{"formula": "BiMnIn2S6", "sg": "P-1", "xc": "ML-TASK", "estimated band gap [eV]": 0.69}
{"formula": "P-6m2 MoC(11-20) on I4/mmm Ca4Bi2O(001)", "xc": "ML-r²SCAN+rVV10 with HSE06 band edges", "remark": "this method failed a lab check", "Schottky barrier Φ_n [eV]": 0.69}